These calculated values have been blurred a little, so none is exact

Compound, System, Method, E_C − ε(-1/-2) [eV]
diamond cubic Si, complex of substitutional Ga on the Si sublattice and a Ga_Si substitution, approximate HSE06, 0.43